HoOs2 in P63/mmc; ML-r2SCAN meta-GGA; absorption cross section per unit volume of a small sphere in water from 400 to 700 nm 11.0 μm²/μm³
RuCr2F12 in P-1; ML-r2SCAN+U+rVV10 and HSE06; n_max − n_min 0.127
orthorhombic potassium trisulfide (K₂S₃) in Pnma, calculated at 300 K; ML-r2SCAN+rVV10; κ_L 0.97 W/(m·K)
YPt2AuSi2 in P-3m1; ML-r2SCAN meta-GGA; single-crystal elastic constant C12 148 GPa